These calculated values have been blurred a little, so none is exact

{"compound": "polar orthorhombic HfO2", "system": "complex of a Mg atom occupying a Hf site and a H atom at an interstitial site", "method": "approximate HSE06", "remark": "the host may rearrange around Mg_Hf–H_i(+2); a lower state of Mg_Hf–H_i(+2) may be missing; the host may rearrange around Mg_Hf(+1)", "energy lowering upon pairing, Mg_Hf(+1) + H_i(+1) → Mg_Hf–H_i(+2) [eV]": 0.43}
{"compound": "zircon-type HfSiO4", "system": "F on O's site next to Si on Hf's site", "method": "approximate HSE06", "E_B (neutral) [eV]": 2.21}
{"compound": "HfZrO4", "space_group": "Pc", "system": "Ta replacing a Hf atom next to an extra, interstitial H atom, an ordered alloy", "method": "approximate HSE06", "binding energy (positive if they attract) (Fermi level at mid-gap) [eV]": -0.18}
{"compound": "InGaZnO4", "space_group": "P2/m", "system": "substitutional Li on the Zn sublattice next to N on the O site, an ordered alloy", "method": "approximate HSE06", "binding energy (positive if they attract) (Li_Zn(-1) + N_O(-1) → Li_Zn–N_O(-2)) [eV]": -0.4}